* Fe6 Mg2 Sn3 Ti1 (Immm, #71): ML-r²SCAN elastic shear modulus 50 GPa